Estimated by a model fitted to DFT

ML-predicted r2SCAN+rVV10 predicts that hexagonal close-packed Lu(10-10) on top of tetragonal Sn(101) has a work of separation W_sep of 2.71 J m⁻². ML-predicted r2SCAN+rVV10 gives hexagonal TaSi2(0001) on top of rhombohedral Sb2Te2Se(0001) (remark: this method failed a lab check: work of separation) a work of separation W_sep of 0.89 J m⁻². ML-predicted r2SCAN+rVV10 gives rhombohedral Bi(0001) on top of rhombohedral Sr3P2O8(0001) (remark: this method failed a lab check: work of separation) a work of separation W_sep of 0.27 J m⁻². ML-predicted r2SCAN+rVV10 predicts that hexagonal Ta2AlC(0001) on top of Mn5Si3-type Y5Si3(0001) has a work of separation W_sep of 3.7 J m⁻². ML-predicted r2SCAN+rVV10 gives La(111) bonded to HfO2(100) (polar orthorhombic hafnia type) (remark: this method failed a lab check: a work of adhesion's change between two substrates) a work of separation W_sep of 1.8 J m⁻². ML-predicted r2SCAN+rVV10 gives hexagonal Ti(0001) on top of monoclinic CuAl(001) a work of separation W_sep of 3.78 J m⁻². ML-predicted r2SCAN+rVV10 gives Pm-3m TiRe(100) on P6/mmm LaZn5(11-21) a work of separation W_sep of 3.84 J m⁻². ML-predicted r2SCAN+rVV10 gives Fm-3m Na2Se(110) on F-43m InP(110) a work of separation W_sep of 0.52 J m⁻². ML-predicted r2SCAN+rVV10 predicts that D03-ordered Fe3Al(110) on top of tetragonal ZnSnP2(110) (remark: this method failed a lab check: work of separation) has a work of separation W_sep of 2.49 J m⁻². ML-predicted r2SCAN+rVV10 gives trigonal Ge2As2Te5(0001) on top of tetragonal Ga2Te5(100) a work of separation W_sep of 0.24 J m⁻². ML-predicted r2SCAN+rVV10 predicts that face-centered cubic Pd(100) on top of orthorhombic LaScO3(100) (remark: this method failed a lab check: work of separation) has a work of separation W_sep of 1.56 J m⁻². ML-predicted r2SCAN+rVV10 predicts that cubic HoTl(110) on top of tetragonal Ni3P(110) has a work of separation W_sep of 2.7 J m⁻². ML-predicted r2SCAN+rVV10 predicts that hexagonal Nd2O3(01-11) on top of t-ZrO2(100) has a work of separation W_sep of 1.74 J m⁻². ML-predicted r2SCAN+rVV10 gives cubic ThO2(111) on top of rhombohedral RbLuSe2(11-20) a work of separation W_sep of 0.79 J m⁻². ML-predicted r2SCAN+rVV10 predicts that cubic ZrB12(100) on top of hexagonal Dy(10-10) has a work of separation W_sep of 4.08 J m⁻². ML-predicted r2SCAN+rVV10 predicts that NaCl-type LiH(100) on top of tetragonal Si3Ge(210) [diamond structure (310)] has a work of separation W_sep of 0.84 J m⁻².